* ReBiO5 in P212121, orthorhombic, neutral vacant oxygen site (Va_O), O-rich conditions: ML-r²SCAN formation energy 3.32 eV
* BaPdWO6 in P312, neutral O vacancy, O-rich: ML-r²SCAN formation energy 1.90 eV
* Zr5Al3N in P63/mcm, neutral Zr vacancy, Zr-rich: ML-r²SCAN formation energy 2.73 eV
* CrNb2Li3As2O12 in Cmcm, orthorhombic, neutral vacant oxygen site (Va_O), O-rich conditions: ML-r²SCAN formation energy 3.11 eV
* Zr5Mg2O12 in P-1, triclinic, neutral vacant oxygen site (Va_O), O-rich conditions: ML-r²SCAN formation energy 6.43 eV
* ZrNaC2 in R-3m, rhombohedral, neutral vacant carbon site (Va_C), C-rich conditions: ML-LDA formation energy 0.64 eV
* TiPdCaBaO6 in F-43m, cubic, neutral vacant oxygen site (Va_O), O-rich conditions: ML-r2SCAN+rVV10 formation energy 1.96 eV
* Ge3Nb7Te20 in P-1, triclinic, neutral vacant tellurium site (Va_Te), Te-rich conditions: ML-r²SCAN formation energy 1.43 eV
* CoTi2O10Ta2 in P21/c, monoclinic, neutral vacant oxygen site (Va_O), O-rich conditions: ML-r2SCAN+U formation energy 5.71 eV
* La4Na3S8 in C2/m, monoclinic, neutral vacant sulfur site (Va_S), S-rich conditions: ML-r²SCAN formation energy 0.10 eV
* BaAl4O7 in C2/c, neutral O vacancy, O-rich: ML-r²SCAN formation energy 6.45 eV
* Ca3La10Al5Ag6O in P-62m, neutral Ca vacancy, Ca-rich: ML-r²SCAN formation energy 1.73 eV
* Cs2Cu3InTe4 in C2/c, neutral Te vacancy, Te-rich: ML-r2SCANh formation energy 2.21 eV
* Y4As2PSe in P2/m, neutral Se vacancy, Se-rich: ML-r2SCAN+rVV10 formation energy 4.95 eV
* Ba5HfSi2Te2Se9 in Cc, neutral Te vacancy, Te-rich: ML-r2SCAN+rVV10 formation energy 2.07 eV
* LiBa2BiTe in P4/nmm, neutral Te vacancy, Te-rich: ML-r2SCAN+rVV10 formation energy 4.48 eV
* BaCaMgSb2Se6 in Cm, neutral Mg vacancy, Mg-rich: ML-r2SCAN+rVV10 formation energy 3.99 eV
* MoFe2TiO7 in C2/c, monoclinic, neutral vacant oxygen site (Va_O), O-rich conditions: ML-r2SCAN+U formation energy 4.23 eV
* Mg7BaS12 in I-4, tetragonal, neutral vacant sulfur site (Va_S), S-rich conditions: ML-r2SCAN+U formation energy 0.29 eV
* CaHf4P6O24 in R-3, rhombohedral, neutral vacant calcium site (Va_Ca), Ca-rich conditions: ML-r²SCAN formation energy 10.98 eV
* Mn2ZrSe4 in P4122, neutral Zr vacancy, Zr-rich: ML-r2SCAN+rVV10 formation energy 6.30 eV
* ordered In0.5Al0.5Sb in R3m, rhombohedral, neutral vacant aluminum site (Va_Al), Al-rich conditions: ML-r2SCAN+rVV10 formation energy 2.71 eV
* ReCsH2Br8 in C2/m, monoclinic, neutral vacant bromine site (Va_Br), Br-rich conditions: ML-r2SCAN+rVV10 formation energy 0.71 eV
* TlAlSiO4 in R3c, neutral O vacancy, O-rich: ML-r2SCAN+U formation energy 6.02 eV
* ordered Ge0.75Si0.25O2 in P-4, tetragonal, neutral vacant germanium site (Va_Ge), Ge-rich conditions: ML-r²SCAN formation energy 10.49 eV
* Ta2Pb2O7 in Fd-3m, cubic, neutral vacant oxygen site (Va_O), O-rich conditions: ML-r²SCAN formation energy 3.68 eV
* LiNaSb2S4 in I-4, neutral Na vacancy, Na-rich: ML-r²SCAN formation energy 3.23 eV
* C32H26CoF6N4O6 in P-1, triclinic, neutral vacant fluorine site (Va_F), F-rich conditions: ML-r²SCAN formation energy 3.92 eV
* Nb2BS in I4mm, tetragonal, neutral vacant sulfur site (Va_S), S-rich conditions: ML-r²SCAN formation energy 3.27 eV
* YErSe2 in P4/mmm, tetragonal, neutral vacant erbium site (Va_Er), Er-rich conditions: ML-r²SCAN formation energy 0.36 eV
* TiFeO3 in P1, triclinic, neutral vacant oxygen site (Va_O), O-rich conditions: ML-PBEsol formation energy 5.04 eV
* La12Y2Zn6Te9Pt7 in Pmm2, neutral Pt vacancy, Pt-rich: ML-PBEsol formation energy 1.57 eV